ZrSc2Ag2Se2S4 (P-1)
functional: ML-r2SCAN meta-GGA
conduction-band effective mass: 0.99 mₑ

amorphous SiO₂/HfO₂ interface with 10.9×10¹⁴ cations per cm² (50% Mg, 50% Sr) added as an oxide layer
functional: ML-r2SCAN meta-GGA
remark: a learned potential made the glass; this method failed a lab check; the HfO2 is largely crystalline
Vth change: -0.820 V

CsZnAlF₆ (Imma)
functional: ML-r2SCAN and r2SCAN+rVV10
static relative permittivity: 7.2

V₃Re₄Co (Pbam)
functional: ML-r2SCAN, quasi-harmonic to first order
average linear CTE at 300 K (r2SCAN): 5.9 ×10⁻⁶ K⁻¹

LiCuGe (P-6m2)
functional: ML-r2SCAN meta-GGA
direction-averaged coefficient of linear thermal expansion (CLTE) at 300 K: 23.5 ×10⁻⁶ K⁻¹

cobalt(0001)–calcium molybdate (001) interface
functional: ML-r2SCAN+rVV10 with HSE06 band edges
n-type barrier height: 0.72 eV

Ag₄W₅O₁₇ (P-1)
functional: ML-r2SCAN meta-GGA
isotopically pure average lattice thermal conductivity at 300 K (r2SCAN, BTE): 0.89 W/mK

KNa₇Mg₈P₈ (P1), interstitial sodium
functional: ML-HSE06 hybrid DFT
remark: further charges may be stable
trap level E_t − E_v (0/1+): 2.18 eV

zirconium/gallium antimonide (110) Schottky junction
functional: ML-r2SCAN meta-GGA
energy per unit interface area: -0.83 J/m²

SrS₃O₉ (P2₁)
functional: ML-r2SCAN meta-GGA
conduction-band effective mass: 16.1 mₑ

C₄H₅AgS₄O₃ (P2₁)
functional: ML-HSE06 hybrid DFT
estimated band gap: 3.26 eV

SrCu₃Ge(100) surface (P4/nmm)
functional: ML-r2SCAN meta-GGA
WF: 3.49 eV

LiMoP₂O₇ (P2₁), lithium on the phosphorus site, in the growth that favours it most
functional: ML-r2SCAN with HSE06 band edges
remark: further charges may be stable
formation energy with the Fermi level at midgap: 2.88 eV

lithium/4H-SiC(000-1) Schottky junction
functional: ML-r2SCAN meta-GGA
energy per unit interface area: 1.14 J/m²

HfW2 on CdZnTe2(001)
functional: ML-r2SCAN with HSE06 band edges
remark: this method failed a lab check
n-type barrier height: 0.78 eV

AgYS2 (C2/c), (010) surface, from the bulk band edges
functional: ML-HSE06 hybrid DFT
ionization potential: 5.85 eV

glassy AsS (atomic ratio As:S = 16:84)
functional: ML-r2SCAN+D3
remark: a learned potential made the glass
ΔE_form: 0.02 eV per atom

amorphous Al36Si32B32 oxide
functional: ML-r2SCAN+rVV10
remark: a learned potential made the glass
gravimetric density: 2.32 g/cm3

amorphous Al48Mg39Ta13 oxide
functional: ML-r2SCAN meta-GGA
remark: a learned potential made the glass
estimated electronic band gap taking tail states into account: 4.01 eV

HgSiO₃ (P-1)
functional: ML-HSE06, on the structure from r2SCAN
high-frequency dielectric constant (HSE06): 3.34

Sc3NbN4 (P2/c), (010) surface
functional: ML-r2SCAN meta-GGA
WF: 2.24 eV

RbHNdNbO₅ (C2/m)
functional: ML-HSE06 hybrid DFT
remark: 4f levels left out
estimated band gap: 4.96 eV

Ho₂Ni₂P₈Os₂Pt (P2₁/c)
functional: ML-HSE06 hybrid DFT
remark: 4f levels left out
estimated band gap: 0.00 eV

lithium(110)–aluminum fluoride (01−12) interface
functional: ML-r2SCAN+rVV10
remark: this method failed a lab check
ideal work of separation: 1.02 J/m²